Crystal	Method	Remark	Young's modulus [GPa]
Al2O3–SiO2–SrO glass (32.5 mol% Al2O3, 41.1 mol% SiO2, 26.5 mol% SrO)	ML-r2SCAN+rVV10	a learned potential made the glass	83
Sn22Ge8As14Se56 glass (at.%)	ML-r2SCAN+rVV10	a learned potential made the glass	20.9
ZnO–In2O3–HfO2–Ga2O3 glass (52.2 mol% ZnO, 21.7 mol% In2O3, 20.4 mol% HfO2, 5.7 mol% Ga2O3)	ML-r2SCAN+rVV10	a learned potential made the glass	107
Si0.64Mg0.36O0.5N0.76 glass	ML-r2SCAN+rVV10	a learned potential made the glass	167
Al2O3–CaO–SiO2 glass (72.4 mol% Al2O3, 13.8 mol% CaO, 13.8 mol% SiO2)	ML-r2SCAN+rVV10	a learned potential made the glass	137
amorphous Ta78Al14Hf8 oxide	ML-r2SCAN+rVV10	a learned potential made the glass	96
O glass (mass density 3.149 g cm⁻³)	ML-r2SCAN+rVV10	a learned potential made the glass	283
Y12C16N14H58 glass (at.%, mass density 1.538 g cm⁻³)	ML-r2SCAN+rVV10	a learned potential made the glass	44.7
ZrO2–SiO2 glass (55 mol% ZrO2, 45 mol% SiO2)	ML-r2SCAN+rVV10	a learned potential made the glass	96
amorphous Mg75Ni9Al16	ML-r2SCAN	a learned potential made the glass; the modulus is about 15% above a fully relaxed glass's	48.8
amorphous Ga53La37Si10 oxynitride with 40% N	ML-r2SCAN+rVV10	a learned potential made the glass	96
SiO2–MgO glass (88 mol% SiO2, 12 mol% MgO)	ML-r2SCAN+rVV10	a learned potential made the glass	71